Formula, Space group, Case, Functional, Remark, Result
"InxAl1−xAs (x = 0.75)/AlAs1−xPx (x = 0.875), (001) orientation, at the in-plane lattice constant of In0.25Al0.75As", -, -, ML-HSE06 + SOC, this method failed a lab check, conduction-band offset (AlAs0.125P0.875 minus In0.75Al0.25As) 0.04 eV
hexagonal elemental tantalum (Ta), No. 194, dilute Cu impurity, ML-r²SCAN, -, solution enthalpy referenced to the pure solute element 0.57 eV
BaNiP2O7, P21/c, -, ML-HSE06, -, high-frequency dielectric constant 2.76
triclinic aluminum indium gallium phosphide (AlIn2GaP4), No. 2, (010)-oriented surface, ML-r²SCAN, -, E_vac − E_VBM 5.49 eV
Li2HgS2Br6, C222, -, ML-r2SCAN+rVV10, -, bulk modulus K 14.7 GPa
amorphous Co57B24Ti19, -, -, ML-r²SCAN, a learned potential made the glass; the modulus is about 15% above a fully relaxed glass's, E 190 GPa
crystalline CrB on amorphous Al2O3, -, -, ML-r²SCAN, a learned potential made the glass; this method failed a lab check, EWF 4.43 eV
TaB (111)/Pt (111) interface, -, -, ML-r2SCAN+rVV10, this method failed a lab check, interface separation energy 5.00 J/m^2